{"compound": "Zr3In", "space_group": "P63/mmc", "method": "ML-DFT-PBEsol", "B_0 [GPa]": 104}
{"compound": "BeZn2P6", "space_group": "P-1", "method": "ML-DFT-r2SCAN", "average electron effective mass [mₑ]": 0.55}